amorphous La58As35Al7 oxynitride with 12% N
functional: ML-DFT (r2SCAN)
remark: a learned potential made the glass
estimated Eg (with band tails): 3.32 eV

CdGa2SiP4 [P-42m]
functional: ML-r²SCAN+rVV10
compression modulus: 88 GPa

Ti3Al [Pm-3n], (221) surface
functional: ML-DFT (r2SCAN)
surface energy σ: 2.10 J/m^2

amorphous lanthanum aluminum silicon oxide (La0.55Al0.24Si0.21O1.605)
functional: ML-hybrid DFT (HSE06)
remark: a learned potential made the glass
estimated Eg (with band tails): 5.39 eV